A fitted model's guesses (not calculations):

[ML-r2SCAN] RbBa2VO5 in Pc, (011) surface: VBM depth below vacuum = 3.6 eV
[ML-r²SCAN+U] NiIr2O5 in Pmn2_1, orthorhombic: E_form = -1.0 eV atom⁻¹